Surrogate-model predictions

cubic PbSe(110) with a cubic CoCr<sub>2</sub>O<sub>4</sub>(100) overlayer; ML-r2SCAN+rVV10; work of interfacial separation 1.1 J m⁻²
tetragonal PbTiO<sub>3</sub>(100) with an orthorhombic PtO<sub>2</sub>(110) overlayer; ML-r2SCAN+rVV10; work of interfacial separation 1.78 J m⁻²